Estimated by a model fitted to DFT

monoclinic HfO2, Be interstitial immediately neighbouring La at a site normally held by Hf by estimated HSE06 (remark: shallow levels aren't counted) → +1/-1 thermodynamic level (from VBM) 4.53 eV
zinc-blende GaAs, I on As's site next to Sn on Ga's site by ML-predicted HSE06 (remark: shallow levels aren't counted) → ε(0/-1) − E_V 1.32 eV
wurtzite AlN, H_i-Ni_i pair by ML-estimated HSE06 (remark: shallow levels aren't counted) → position of the 0/-1 level above the VBM 3.52 eV
α-Al2O3, Ba on Al's site next to P on Al's site by ML-estimated HSE06 (remark: shallow levels aren't counted) → transition level above valence band (+3/+2) 0.47 eV
3C-SiC, Pt substituting for C and Al at a site normally held by C side by side by estimated HSE06 (remark: shallow levels aren't counted) → thermodynamic charge transition level (+3/+2) from the valence band 0.36 eV
quartz-type GeO2, Cd on Ge's site next to Si on Ge's site by surrogate HSE06 (remark: shallow levels aren't counted) → ε(+1/0) − E_V 0.72 eV
monoclinic Ga2O3, complex formed by a Mo substitutional on Ga and an interstitial vanadium atom by ML-HSE06 hybrid DFT (remark: shallow levels aren't counted) → transition level above valence band (+1/0) 3.74 eV
monoclinic ZrO2, Zr monovacancy paired with Ca at a site normally held by Zr at nearest-neighbour distance by ML-estimated HSE06 (remark: shallow levels aren't counted) → -4/-6 level relative to the VBM 2.67 eV
tetragonal SrTiO3, Y substituting for Sr paired with a single Fe atom replacing Ti at nearest-neighbour distance by surrogate HSE06 (remark: shallow levels aren't counted) → 0/-1 level relative to the VBM 3.08 eV
α-quartz SiO2 (P3221), As on Si's site next to Sb on Si's site by ML-predicted HSE06 (remark: shallow levels aren't counted) → ε(+2/0) above the valence band maximum 2.92 eV
rock-salt MgO, Cr_i-F_i complex by ML-predicted HSE06 (remark: shallow levels aren't counted) → transition level above valence band (+1/0) 3.62 eV
wurtzite GaN (P63mc), Ag_Ga-Zn_Ga pair by estimated HSE06 (remark: shallow levels aren't counted) → thermodynamic -1/-2 level above the valence band 1.35 eV